{"formula": "a-SiO2/TlO_x/a-HfO2", "xc": "ML-DFT-r2SCAN", "remark": "a learned potential made the glass; this method failed a lab check; the HfO2 is largely crystalline", "ΔVth [V]": -1.16}
{"formula": "rhombohedral BaMgS2", "sg": "R-3m", "xc": "ML-HSEsol", "remark": "without LO-TO splitting", "highest phonon wavenumber at q = 0 (without LO–TO splitting) [cm⁻¹]": 312}